Neural-network predictions (not first-principles results)

Calculations on the junction between In₀.₅Ga₀.₅P and GaP₀.₅Sb₀.₅ grown on InSb(001) with ML-HSE06 with spin–orbit coupling (remark: this method failed a lab check) yield a hole barrier from the first layer into the second of -0.35 eV. With ML-HSE06 with spin–orbit coupling, we obtain for the junction between AlAs₀.₆₂₅Sb₀.₃₇₅ and Ge grown on InP(001) (remark: this method failed a lab check) an electron barrier from the first layer into the second of -0.50 eV.